{"formula": "hexagonal La3AuGeSe7", "sg": "P63", "case": "300 K", "xc": "ML-r2SCAN+rVV10", "heat capacity weighted anharmonic linewidth percent of frequency": 1.6}
{"formula": "orthorhombic MgCdS2 (magnesium cadmium sulfide)", "sg": "Pmc21", "case": "300 K", "xc": "ML-r2SCAN meta-GGA", "heat capacity weighted anharmonic linewidth percent of frequency": 1.1}
{"formula": "orthorhombic Bi2OSe2", "sg": "Cmc21", "case": "300 K", "xc": "ML-r2SCAN meta-GGA", "heat capacity weighted anharmonic linewidth percent of frequency": 5.8}
{"formula": "orthorhombic MgSbS2", "sg": "Pnma", "case": "300 K", "xc": "ML-r2SCAN+rVV10", "heat capacity weighted anharmonic linewidth percent of frequency": 2.5}
{"formula": "tetragonal CdGeAs2", "sg": "I-42d", "case": "300 K", "xc": "ML-r2SCAN meta-GGA", "heat capacity weighted anharmonic linewidth percent of frequency": 1.3}
{"formula": "rhombohedral Mg6Ta2Fe2BiSbO18", "sg": "R3", "case": "300 K", "xc": "ML-r2SCAN+U", "heat capacity weighted anharmonic linewidth percent of frequency": 2.2}
{"formula": "cubic K2CaNiF6 (potassium calcium nickel fluoride)", "sg": "Fm-3m", "case": "300 K", "xc": "ML-r2SCAN+U", "heat capacity weighted anharmonic linewidth percent of frequency": 7.2}
{"formula": "Ca3TeO6", "sg": "P21/c", "case": "at 300 K", "xc": "ML-r2SCAN meta-GGA", "heat capacity weighted anharmonic linewidth percent of frequency": 2.8}
{"formula": "tetragonal ZnInAlSe4 (zinc indium aluminum selenide)", "sg": "I-4", "case": "300 K", "xc": "ML-r2SCAN+rVV10", "heat capacity weighted anharmonic linewidth percent of frequency": 0.9}
{"formula": "monoclinic Mg3TeSeS", "sg": "P21", "case": "300 K", "xc": "ML-r2SCAN meta-GGA", "heat capacity weighted anharmonic linewidth percent of frequency": 1.0}
{"formula": "rhombohedral Ba4SrS5 (barium strontium sulfide)", "sg": "R-3m", "case": "300 K", "xc": "ML-r2SCAN+rVV10", "heat capacity weighted anharmonic linewidth percent of frequency": 1.8}
{"formula": "cubic Cu6ZrWS8 (copper zirconium tungsten sulfide)", "sg": "F-43m", "case": "300 K", "xc": "ML-r2SCAN+rVV10", "heat capacity weighted anharmonic linewidth percent of frequency": 3.1}
{"formula": "ZnBeCr4S8", "sg": "F-43m", "case": "at 300 K", "xc": "ML-r2SCAN meta-GGA", "heat capacity weighted anharmonic linewidth percent of frequency": 0.5}
{"formula": "tetragonal ZnMnTiO4 (zinc manganese titanium oxide)", "sg": "P4122", "case": "300 K", "xc": "ML-r2SCAN+U", "heat capacity weighted anharmonic linewidth percent of frequency": 3.7}
{"formula": "KCd6ScTe8", "sg": "P-3m1", "case": "at 300 K", "xc": "ML-r2SCAN+rVV10", "heat capacity weighted anharmonic linewidth percent of frequency": 3.9}
{"formula": "triclinic Al2B4O9", "sg": "P-1", "case": "300 K", "xc": "ML-r2SCAN meta-GGA", "heat capacity weighted anharmonic linewidth percent of frequency": 0.9}
{"formula": "orthorhombic GaVMoO7 (gallium vanadium molybdenum oxide)", "sg": "Cmc21", "case": "300 K", "xc": "ML-r2SCAN+U", "heat capacity weighted anharmonic linewidth percent of frequency": 5.1}
{"formula": "monoclinic Zr7VMo8O32 (zirconium vanadium molybdenum oxide)", "sg": "C2", "case": "300 K", "xc": "ML-r2SCAN+U", "heat capacity weighted anharmonic linewidth percent of frequency": 1.6}
{"formula": "rhombohedral Sr2Hf7O16 (strontium hafnium oxide)", "sg": "R-3", "case": "300 K", "xc": "ML-r2SCAN meta-GGA", "heat capacity weighted anharmonic linewidth percent of frequency": 2.1}
{"formula": "hexagonal Ca5Al3O12Cl", "sg": "P63", "case": "300 K", "xc": "ML-r2SCAN+U", "heat capacity weighted anharmonic linewidth percent of frequency": 4.4}
{"formula": "rhombohedral Ba2Zr7O16 (barium zirconium oxide)", "sg": "R-3", "case": "300 K", "xc": "ML-r2SCAN meta-GGA", "heat capacity weighted anharmonic linewidth percent of frequency": 2.3}
{"formula": "orthorhombic PdO2 (palladium oxide)", "sg": "Pbca", "case": "300 K", "xc": "ML-r2SCAN+rVV10", "heat capacity weighted anharmonic linewidth percent of frequency": 0.4}
{"formula": "rhombohedral Sr3Y(BO3)3", "sg": "R-3", "case": "300 K", "xc": "ML-r2SCAN meta-GGA", "heat capacity weighted anharmonic linewidth percent of frequency": 5.4}
{"formula": "PbLi2Te2", "sg": "Pnma", "case": "at 300 K", "xc": "ML-r2SCAN+rVV10", "heat capacity weighted anharmonic linewidth percent of frequency": 5.4}
{"formula": "rhombohedral Mg2OF2", "sg": "R-3m", "case": "300 K", "xc": "ML-r2SCAN+rVV10", "heat capacity weighted anharmonic linewidth percent of frequency": 1.3}
{"formula": "monoclinic Cu2MnSnTe2S2", "sg": "C2", "case": "300 K", "xc": "ML-r2SCAN meta-GGA", "heat capacity weighted anharmonic linewidth percent of frequency": 2.3}
{"formula": "hexagonal LaZn3N3 (lanthanum zinc nitride)", "sg": "P63/mmc", "case": "300 K", "xc": "ML-r2SCAN meta-GGA", "heat capacity weighted anharmonic linewidth percent of frequency": 4.4}
{"formula": "cubic Lu12SiO20", "sg": "I23", "case": "300 K", "xc": "ML-r2SCAN meta-GGA", "heat capacity weighted anharmonic linewidth percent of frequency": 2.3}
{"formula": "cubic Ca6ZrS8 (calcium zirconium sulfide)", "sg": "Fm-3m", "case": "300 K", "xc": "ML-r2SCAN meta-GGA", "heat capacity weighted anharmonic linewidth percent of frequency": 1.1}
{"formula": "rhombohedral Zn2CrMo3O8 (zinc chromium molybdenum oxide)", "sg": "R-3", "case": "300 K", "xc": "ML-r2SCAN+U", "heat capacity weighted anharmonic linewidth percent of frequency": 0.8}
{"formula": "monoclinic LaCuHgS3 (lanthanum copper mercury sulfide)", "sg": "P2/m", "case": "300 K", "xc": "ML-r2SCAN meta-GGA", "heat capacity weighted anharmonic linewidth percent of frequency": 5.1}
{"formula": "monoclinic Ti2In2Cu2B2S9", "sg": "P21", "case": "300 K", "xc": "ML-r2SCAN meta-GGA", "heat capacity weighted anharmonic linewidth percent of frequency": 5.5}